Estimated by a model fitted to DFT

compound & method & remark & work of separation [J/m²] \\
\hline
film of La$_{2}$GeI$_{2}$(0001) on RbHoO$_{2}$(10-14) & surrogate r2SCAN+rVV10 & - & 0.29 \\
Pnma ZrGe(010) on Fm-3m Cu(100) & surrogate r2SCAN+rVV10 & - & 2.72 \\
film of NbAs(001) on Nb$_{3}$Si(100) & surrogate r2SCAN+rVV10 & - & 4.36 \\
Re(0001) on Ti-terminated Ti$_{2}$AlN(0001) & surrogate r2SCAN+rVV10 & this method has passed no lab check, and failed one on pairs that react & 5.55 \\
P42/nmc Nb4O5(201) on Fm-3m Mg2Ge(110) & surrogate r2SCAN+rVV10 & this method failed a lab check: work of separation & 1.56 \\
film of Ti$_{2}$AlC(0001) on CaZnF$_{4}$(101) & surrogate r2SCAN+rVV10 & this method failed a lab check: work of separation & 2.88 \\
P63/m Nb3S4(11-20) on P6/mmm SrPd5(10-10) & surrogate r2SCAN+rVV10 & - & 1.88 \\
film of Hf$_{5}$Te$_{4}$(100) on Si(110) & surrogate r2SCAN+rVV10 & this method failed a lab check: work of separation & 1.54 \\
P42/mnm CrO2(110) on Pnma NiGe(101) & surrogate r2SCAN+rVV10 & - & 1.76 \\
film of RuO$_{2}$(110) on Ti$_{5}$Se$_{4}$(110) & surrogate r2SCAN+rVV10 & - & 2.43 \\
film of VP(10-10) on Mo$_{3}$Si(100) & surrogate r2SCAN+rVV10 & - & 3.61 \\
Fm-3m ScSb(100) on P4/nmm SnO(001) & surrogate r2SCAN+rVV10 & this method failed a lab check: work of separation & 0.39 \\